Estimated by a model fitted to DFT

* monoclinic HfO2, complex of a Cd atom occupying a Hf site and Lu substituting for Hf: ML-predicted HSE06 complex binding energy with E_F at the conduction band's bottom -0.33 eV
* α-Al2O3, fluorine replacing an oxygen atom paired with a C_i interstitial: ML-estimated HSE06 binding energy (positive if they attract) (between neutral defects) 3.99 eV